Estimates, from a fitted model

Columns: ML-estimated lattice thermal conductivity [W/m·K]; ML-estimated total thermal conductivity [W/(m K)]; ML-estimated highest zone-center phonon frequency [cm⁻¹]; ML-estimated formation energy [eV atom⁻¹]; ML-estimated rigidity [GPa]
Sr5In2La6 1.4 1.2 121 -0.26 13.1
AlSb6Se5 0.70 0.8 267 -0.33 19.4
RuGe0.24Sb2Te0.76 (Im-3, no. 204) 1.6 2.2 241 -0.30 48.5
copper silver bismuth sulfide (Cu0.002Ag0.008Bi2S3) 1.0 0.9 296 -0.30 19.7
intermetallic Al3Os 5.5 10 442 -0.48 86
RhSbSi 13 13 374 -0.51 79
copper cadmium gallium selenide (CuCdGaSe3) 2.9 1.8 256 -0.61 22.8
In2S2Sr 1.8 1.5 252 -1.17 22.0
RbBaPS4 0.64 1.0 571 -1.44 10.9
gallium sulfide (Ga4S3) (Pnnm, no. 58) 3.2 1.9 350 -0.72 28.7
intermetallic Ca5Ga2Bi6 0.9 6.4 212 -0.71 20.7
SbFeAu 2.2 10 194 -0.04 31.1
intermetallic CaZn2Bi2 1.9 2.1 184 -0.40 17.6
chromium molybdenum nitride (Cr2.6Mo0.4N2) 16 11 623 -0.53 156
OSb (Fm-3m, no. 225) 4.4 19 418 -1.12 28.7
copper silver indium telluride (Cu0.5Ag0.5InTe2) 2.0 1.9 177 -0.31 16.8
ScCd2Sb2 1.7 2.0 198 -0.44 24.4
RuS1.8525O0.0975 19 14 482 -0.71 127
intermetallic In3Os 2.4 3.4 226 -0.09 55
RuGe0.37Sb2Te0.63 1.8 2.3 246 -0.28 49.3
Ag3P7Si 1.7 1.6 557 -0.13 36.9
S3SiTl 1.2 0.9 622 -0.65 11.5
sodium dysprosium selenide (NaDySe2) 2.8 2.6 187 -1.92 26.4
TbAsSe0.05S0.95 4.4 2.2 290 -1.71 54